Output of a DFT surrogate:

We ran ML-DFT (r2SCAN) on a pair of In_Zr and Zr_In antisite defects in C2 In2 Zr3 (P-3m1) (charge: 0) and found that its formation energy of a close antisite pair is 3.74 eV. We ran ML-DFT (r2SCAN) on Cu and Bi on each other's sites in CuBiSe2 (I-42d) (charge: 0) and found that its formation energy of a close antisite pair is 0.99 eV. When Pd and Os on each other's sites in SrAg2Pd2Os7 (R-3m) (charge: 0) is calculated with ML-DFT (r2SCAN), the formation energy of a close antisite pair is 0.10 eV. When the V–Co exchange defect in Co1 Cs4 F12 Ti1 V1 (P-1) (charge: 0) is calculated with ML-DFT (r2SCAN), the formation energy of a close antisite pair is 0.93 eV. When a pair of Mg_Ni and Ni_Mg antisite defects in F6 Mg1 Ni1 Pb1 (P-31c) (charge: 0) is calculated with ML-r²SCAN+U, the formation energy of a close antisite pair is 0.05 eV. When Tb/Pt site exchange in Tb₄Pt₃Zn (Pmm2, No. 25) (charge: 0) is calculated with ML-DFT (r2SCAN), the formation energy of a close antisite pair is 3.28 eV. We ran ML-r²SCAN+rVV10 on a pair of Bi_In and In_Bi antisite defects in Bi1 In1 La6 (P4/mmm) (charge: 0) and found that its formation energy of a close antisite pair is 0.05 eV. We ran ML-DFT (r2SCAN) on a pair of Bi_Zn and Zn_Bi antisite defects in Bi1 Co2 Zn1 (Fm-3m) (charge: 0) and found that its formation energy of a close antisite pair is 0.97 eV.